Formula	Symmetry	Case	Method	Ionization energy [eV]
Ni2HfO5 (111)	Pbam, orthorhombic	from the bulk band edges	ML-r²SCAN	6.22
Rb2CrO4	Pnma	(010) surface, from the bulk band edges	ML-r²SCAN	6.68
MnFeP4O14 (110)	I4_132, cubic	from the bulk band edges	ML-r²SCAN	9.67
MgPbO3 (11-20)	R3c, rhombohedral	from the bulk band edges	ML-r²SCAN	7.77